| Crystal | Space group | System | Theory | Remark | Result |
|---|---|---|---|---|---|
| amorphous Co90B7Nb3 | - | - | ML-DFT (r2SCAN) | a learned potential made the glass | formation energy 0.09 eV/atom |
| hexagonal PtCoO3 | P6_322, hexagonal | - | ML-hybrid DFT (HSE06) | - | estimated band gap 2.84 eV |
| hexagonal Ca2YMg6 | P6/mmm, hexagonal | - | ML-DFT (PBEsol) | - | shear modulus 19.3 GPa |
| Li7PS6 | P4/n | - | ML-DFT (r2SCAN) | - | hole mass 1.71 m_e |
| orthorhombic Sr3H5Br(010) surface | Cmcm, orthorhombic | - | ML-DFT (r2SCAN) | - | E_vac − E_VBM 5.03 eV |
| monolayer BiOBr on Cu(111) | - | - | ML-r2SCAN+rVV10 with HSE06 band edges | this method failed a lab check | barrier height ΦBn -0.41 eV |
| amorphous Si59Ge26Ca15 oxide | - | - | ML-DFT (r2SCAN) | a learned potential made the glass | DC dielectric constant 5.80 |
| Hf7Mg2Ga2Ir3Ru4 | Cm | - | ML-hybrid DFT (HSE06) | - | estimated band gap 0.00 eV |
| Cd2SeTe(001)/Cr3Ge interface | - | - | ML-DFT (r2SCAN) | - | interfacial energy γ 1.59 J m⁻² |
| amorphous Ti58Hf33Al9 oxide | - | - | ML-r2SCAN with HSE06's shift | a learned potential made the glass; this method failed a lab check | estimated optical band gap (Tauc) 4.15 eV |
| rhombohedral Y3ScO6 | R-3, rhombohedral | - | ML-DFT (r2SCAN) | without LO-TO splitting | highest-frequency Γ mode without LO–TO splitting 634 cm-1 |
| BaGaBS4 | P-1 | (100) surface | ML-DFT (r2SCAN) | - | E_vac − E_VBM 5.83 eV |